crystal	space group	theory	refractive index at 589 nm
triclinic NiMnY₂O₆	P1̄	an ML model of an independent-particle absorption spectrum (r2SCAN+rVV10, shifted to HSE06's gap)	2.43
rhombohedral Cs₂TcI₂Cl₄	R3̄m	ML-r2SCAN+rVV10 shifted to the HSE06 gap	2.22
K3Y2BO6	C2/m	ML-r2SCAN shifted to the HSE06 gap+SOC	1.77
InI2F	P1	ML-r2SCAN shifted to the HSE06 gap+SOC	2.24
tetragonal RbCdAs	P4/nmm	ML-r2SCAN+rVV10 shifted to the HSE06 gap	3.38
NaLi3Tl4Cd4F24	P2221	ML-r2SCAN shifted to the HSE06 gap	1.60
Cs3MgFeWF11	C2/c	ML-r2SCAN+U shifted to the HSE06 gap	1.56
Fe2Mn3Sb(PO4)6	P1	ML-r2SCAN+U shifted to the HSE06 gap	1.90
cubic Ba₂WUO₆	Fm3̄m	ML-r2SCAN+U shifted to the HSE06 gap	2.45
monoclinic Na₃Cr(PO₄)₂	C2/m	ML-r2SCAN+U shifted to the HSE06 gap	1.68
monoclinic Ba₄Ni₂MoWO₁₂	Pm	ML-r2SCAN+U shifted to the HSE06 gap	2.29
La5Mg2Mn3O15	P-1	ML-r2SCAN+U shifted to the HSE06 gap	2.34